Calculated results with some random noise added

compound	symmetry	system	functional	remark	transition level below conduction band (+1/0) [eV]
HfZrO4	Pc	Ga_Hf-Y_Zr pair, an ordered alloy	approximate HSE06	the host may rearrange around Ga_Hf–Y_Zr(+1)	5.37